# Properties predicted by machine learning for known or invented materials (not simulated directly)

| crystal | space group | method | frequency of the highest polar LO mode [cm-1] |
|---|---|---|---|
| Na4Sc2Mn2Ge4Se12S3 | P4/nmm | ML-r²SCAN and r²SCAN+rVV10 | 384 |